The numbers that follow are not calculations or measurements: all are machine-learned estimates of what the specified method would give. Some random noise has been added.

With the surrogate r2SCAN+rVV10 functional, the relaxed separation work (lower of the values for leaving the impurity on the film or on the substrate) for cobalt (0001) on tungsten trioxide (001) (monoclinic tungsten trioxide structure) with F impurities at 1.3e15 cm⁻² trapped beneath the film (remark: this method failed a lab check: a work of adhesion's change between two substrates) works out to 0.4 J/m².
The predicted relaxed interfacial work of separation for cadmium (0001) on yttrium tantalate ($\bar{1}$11) (M′-fergusonite structure) with 1.3e15 Cl atoms per square centimetre between them (remark: not checked against measurements), using surrogate r2SCAN, is about 0.1 J/m².
In this work, the work of separation for the interface between nickel (111) and titanium dioxide (101) (rutile structure) containing an amount of S equivalent to 0.60 ML (remark: this method failed a lab check: a work of adhesion's change between two substrates) at the surrogate r2SCAN+rVV10 level is 0.5 J/m².
What does surrogate r2SCAN+rVV10 give for the relaxed adhesion energy (work per area to split the interface, minimized over which surface keeps the impurity) of the tungsten (110)/V-terminated trivanadium silicide (001) (A15 structure) junction incorporating 9.2 atoms/nm² of O (remark: this method has passed no lab check, and failed one on pairs that react)? 2.5 J/m².
